Task: estimate the ML-r²SCAN+U result for AcCdO3 [Pm-3m].
Answer: shear modulus 44 GPa

Task: estimate the ML-HSE06 + spin-orbit coupling result for the InGaSb (43.75% In)/In0.1875Ga0.8125As0.375Sb0.625 heterojunction, (001) orientation, at the in-plane lattice constant of AlSb (remark: this method failed a lab check).
Answer: hole barrier from the first layer into the second 0.2 eV

Q: What does ML-HSE06 + spin-orbit coupling give for the SiGe (87.5% Ge)/SiGe (56.25% Ge) heterojunction, (001) orientation, at the in-plane lattice constant of Si (remark: this method failed a lab check)?
A: The electron barrier from the first layer into the second is -0.1 eV.

Task: estimate the ML-r²SCAN with hybrid band edges result for amorphous Zr0.8Si0.2O2 on Ge (remark: a learned potential made the glass; this method failed a lab check).
Answer: electron barrier 2.4 eV

Q: What does ML-DFT (r2SCAN) give for ZnAg6Br8 [P4/m, #83]?
A: The static dielectric constant is 10.

Q: What does ML-DFT (r2SCAN) give for InFeMg3N4 [Pna2_1, #33]?
A: The mean lattice thermal conductivity with one isotope of each element at 300 K by the Boltzmann equation in r2SCAN is 17 W/(m K).

Q: What does ML-hybrid DFT (HSE06) give for a missing lithium atom in LiGeSeS [C2/m, #12] (remark: further charges may be stable)?
A: The transition level above valence band (+1/0) is 0.3 eV.

Task: estimate the ML-r²SCAN with hybrid band edges result for the a-In0.7La0.3O1.5/gallium nitride heterojunction (remark: a learned potential made the glass; this method failed a lab check).
Answer: electron barrier -0.8 eV

Task: estimate the ML-r²SCAN+U result for Ca2PbF6 [Pcca, #54] (at 300 K).
Answer: isotopically pure lattice thermal conductivity 1.8 W/(m K)

Task: estimate the ML model of the study of a defect (r²SCAN, against HSE06's band edges) result for sodium at an interstitial site in SiO2 [C2/c, #15] (remark: further charges may be stable).
Answer: defect's formation energy in mid-gap, under the growth that favours it -0.1 eV

Task: estimate the ML-DFT (r2SCAN) result for Ti3Hg2O8 [C2/c, #15].
Answer: predicted band gap 2.5 eV

Task: estimate the ML-DFT (r2SCAN) result for BiNi4Sc3Te9S [Pmn2_1, #31].
Answer: hole mass 0.7 m_e

Task: estimate the ML-DFT (r2SCAN) result for melt-quenched amorphous FeCoGeB (atomic ratio Fe:Co:Ge:B = 46:18:15:21) (remark: a learned potential made the glass; the modulus is about 15% above a fully relaxed glass's).
Answer: Young's modulus 155 GPa

Q: What does ML-DFT (r2SCAN) give for KUNbO6 [P3c1]?
A: The predicted band gap is 2.4 eV.

Q: What does ML-DFT (r2SCAN) give for Cd2CN2F2 [C2/m, #12]?
A: The electron effective mass is 0.5 electron masses.

Task: estimate the ML-r²SCAN, quasi-harmonic to first order result for WCuFe [P-62m, #189].
Answer: mean linear thermal expansion at 300 K by r2SCAN 9 10⁻⁶/K